Estimates from a network trained on simulations for real and hypothetical materials (not simulated directly):

Task: estimate the ML-r2SCAN result for ordered Na₀.₅Li₁.₅BeO₂ (space group No. 14).
Answer: estimated VBM–CBM gap 5.64 eV